Machine-learning estimates for materials that may not exist:

Calculations on amorphous SiO2/HfO2 with an oxide layer of 50% Mg and 50% Ti with ML-r²SCAN (remark: a learned potential made the glass; this method failed a lab check; the HfO2 is largely crystalline) yield a Vth change of -0.180 V.